Properties predicted by machine learning for possibly hypothetical materials:

## Ba$_3$CaSi$_4$PdPt$_7$ in Cm, No. 8
ML-r2SCAN results
predicted E$_g$: 0.00 eV

## VCa$_3$Ni$_2$N$_3$ in Cccm, No. 66
ML-r2SCAN results
predicted E$_g$: 0.00 eV

## Y3ZrPt12 in P4/mmm
ML-r2SCAN results
predicted E$_g$: 0.00 eV

## Rb$_2$CdBr$_3$Cl in P2$_1$/m, No. 11
ML-r2SCAN+rVV10 results
predicted E$_g$: 3.81 eV